Machine-learning estimates for known or invented materials:

Calculations on an amorphous SiO2/HfO2 stack with an oxide layer whose cations are 50% radium and 50% thorium with ML-r2SCAN (remark: a learned potential made the glass; this method failed a lab check; the HfO2 is largely crystalline) yield a ΔVt of -0.789 V.
With ML-r2SCAN, we obtain for Co5In6 (I4/mmm) a G-modulus of 52 GPa.
With ML-r²SCAN+rVV10, we obtain for monoclinic Ga2SiS5 (#4) (at 300 K) an isotopically pure lattice thermal conductivity of 6.3 W/(m K).
With ML-r2SCAN, we obtain for Y3ZnGe2 (P4/mmm) a compression modulus of 73 GPa.
Calculations on C13H7N3Se (P21) with ML-HSE06 yield a high-frequency relative permittivity of 3.56.
With an ML model of a dielectric-dependent hybrid + spin-orbit coupling, we obtain for the Na0.5K0.5SbO3/BaZrO3 heterojunction, pseudomorphic on Ca0.5Pb0.5HfO3(001) (remark: this method failed a lab check) a valence band offset (K0.5Na0.5SbO3 relative to BaZrO3) of -0.11 eV.
With ML-r2SCAN, we obtain for SiAlYON glass (32.3 at.% Si, 3.5 at.% Al, 2.7 at.% Y, 36.9 at.% O and 24.6 at.% N) (remark: a learned potential made the glass) a per-atom formation energy of -2.15 eV atom⁻¹.
With ML-r²SCAN and r²SCAN+rVV10, we obtain for orthorhombic AgLaCdSe2S (#63) a high-frequency relative permittivity of 7.19.